Surrogate-model predictions

Crystal & Space group & System & Functional & Result \\
\hline
3C-SiC & - & 0 state of Mn atom at an interstitial site & ML-HSE06 & energy barrier for diffusion (excluding formation) 1.9 eV \\
zinc-blende AlAs & - & interstitial F atom in the +1 charge state & ML-estimated HSE06 & rate-limiting migration barrier 1.82 eV \\
zinc-blende GaP & - & Br on interstitial sites in the -1 charge state & ML-estimated HSE06 & long-range migration barrier 0.93 eV \\
C & Fd-3m & Sc_C + V_C complex carrying total charge -2, diamond-cubic & ML-estimated HSE06 & long-range migration barrier 8.25 eV \\
LaAlO3 & - & +3 state of interstitial In atoms, rhombohedral & estimated r2SCAN & migration barrier 1.25 eV \\
zinc-blende InP & - & diffusing S interstitials, q = +2 & surrogate r2SCAN & kinetic barrier to long-range diffusion 1.21 eV \\
zinc-blende BAs & - & 0 state of Sb atom at an interstitial site & ML-HSE06 & kinetic barrier to long-range diffusion 1.57 eV \\
ZrO2 & - & Fe interstitial carrying total charge +3, tetragonal & estimated r2SCAN & migration barrier 2.2 eV \\